Machine-learning estimates, not calculations

crystal  theory  remark  result
CoAl (111)/YOF (0001) interface  ML-predicted r2SCAN+rVV10  this method failed a lab check: work of separation  work of separation per unit area 1.18 J/m²
Ta (110)/ruthenium diboride-structured OsB2 (210) interface  ML-predicted r2SCAN+rVV10  this method has passed no lab check, and failed one on pairs that react  interface separation energy 5.02 J/m²
Zr5Al3C (10-10)/TiCoSb (110) interface  ML-predicted r2SCAN+rVV10  this method failed a lab check: work of separation  work of separation per unit area 2.92 J/m²
cubic GaN (110)/KO (111) interface  ML-predicted r2SCAN+rVV10  -  work of separation per unit area 0.46 J/m²
NiAs (10-10)/BaS3 (001) interface  ML-predicted r2SCAN+rVV10  this method failed a lab check: work of separation  work of separation per unit area 0.68 J/m²
Ni3Se2 (01-12)/Mg2Sn (111) interface  ML-predicted r2SCAN+rVV10  this method failed a lab check: work of separation  work of separation per unit area 0.72 J/m²
Ni (001)/TaN (10−10) (tungsten carbide type) interface  ML-predicted r2SCAN+rVV10  this method has passed no lab check, and failed one on pairs that react  interface separation energy 3.1 J/m²
AgScO2 (0001)/LaCrO3 (110) interface  ML-predicted r2SCAN+rVV10  -  work of separation per unit area 1.87 J/m²
Pm-3m SrHg(100) on I4/mmm Ba4Sb2O(001)  ML-predicted r2SCAN+rVV10  this method failed a lab check: work of separation  work of separation per unit area 0.71 J/m²
Fm-3m ScB12(110) on Fm-3m Ag(111)  ML-predicted r2SCAN+rVV10  -  work of separation per unit area 2.33 J/m²
I41/a CaMoO4(101) on Aea2 Si2CN4(100)  ML-predicted r2SCAN+rVV10  -  work of separation per unit area 0.91 J/m²
La2Sn2O7 (100)/Ar (100) interface  ML-predicted r2SCAN+rVV10  -  work of separation per unit area 0.19 J/m²